{"formula": "amorphous Si52Ga33Ba15 oxide", "xc": "ML-r2SCAN with HSE06's shift", "remark": "a learned potential made the glass; this method failed a lab check", "predicted Tauc band gap [eV]": 5.13}